Rh9Si2Sb (space group P4/mmm) by ML-r2SCAN -> imaginary part of the interband dielectric function at 1 eV 40
AuGa6Y5 (space group Immm) by ML-r2SCAN -> imaginary part of the interband dielectric function at 1 eV 38
PtTiZr2 (space group Ama2) by ML-r2SCAN -> imaginary part of the interband dielectric function at 1 eV 48
Cs3SrCrGe3C27 (space group I4/mmm) by ML-r2SCAN -> imaginary part of the interband dielectric function at 1 eV 3.7
TiNb3Cr8 (space group P3m1) by ML-r2SCAN -> imaginary part of the interband dielectric function at 1 eV 45
Ag5Ni2Cu3Zn3 (space group Pm) by ML-r2SCAN -> imaginary part of the interband dielectric function at 1 eV 21
YGaAsSe (space group P4/mmm) by ML-r²SCAN+rVV10 -> imaginary part of the interband dielectric function at 1 eV 4.4
Ga3PtLa2 (space group Pmm2) by ML-r2SCAN -> imaginary part of the interband dielectric function at 1 eV 35
Pt2Zr5C3 (space group R-3m) by ML-r2SCAN -> imaginary part of the interband dielectric function at 1 eV 26
La3SeZn (space group C2/m) by ML-r2SCAN -> imaginary part of the interband dielectric function at 1 eV 39
Eu6B2Cu (space group C2/m) by ML-r²SCAN+rVV10 -> imaginary part of the interband dielectric function at 1 eV 26
Cs2C9 (space group P-3m1) by ML-r²SCAN+rVV10 -> imaginary part of the interband dielectric function at 1 eV 3.3
Ga3Pd3Mg (space group R-3) by ML-r2SCAN -> imaginary part of the interband dielectric function at 1 eV 30
Ga2Ag4Ba3 (space group C2/m) by ML-r2SCAN -> imaginary part of the interband dielectric function at 1 eV 32
LaRuSi (space group P4/m) by ML-r2SCAN -> imaginary part of the interband dielectric function at 1 eV 23
Bi3SnAu4 (space group Imm2) by ML-r2SCAN -> imaginary part of the interband dielectric function at 1 eV 59
Cr4IrY (space group Cmcm) by ML-r2SCAN -> imaginary part of the interband dielectric function at 1 eV 35
In4Ga8Sr (space group I4/mmm) by ML-r2SCAN -> imaginary part of the interband dielectric function at 1 eV 89
RhCo3Ga4Ce4 (space group C2/m) by ML-r2SCAN -> imaginary part of the interband dielectric function at 1 eV 37
Rh8HfY7 (space group Ibam) by ML-r2SCAN -> imaginary part of the interband dielectric function at 1 eV 29
Be6Ta10B (space group P-31m) by ML-r2SCAN -> imaginary part of the interband dielectric function at 1 eV 36
Rh3Ga6Zn9Ta2 (space group R3) by ML-r2SCAN -> imaginary part of the interband dielectric function at 1 eV 27
Au4Li2Ba3 (space group C2/m) by ML-r2SCAN -> imaginary part of the interband dielectric function at 1 eV 23
RbSr2Mg6SiGe3Pt2 (space group P2/m) by ML-r2SCAN -> imaginary part of the interband dielectric function at 1 eV 12